Machine-learning estimates, not calculations

When a Ba atom occupying a Hf site next to Na on the Hf site in monoclinic HfO2 is calculated with ML-predicted HSE06 (remark: shallow levels aren't counted), the 0/-1 thermodynamic level below the CBM is 4.79 eV.